Machine-learning estimates, not calculations

When Lu on Si moving with a neighbouring V_Si, q = -1 in 4H-SiC is calculated with ML-HSE06, the migration barrier is 4.9 eV.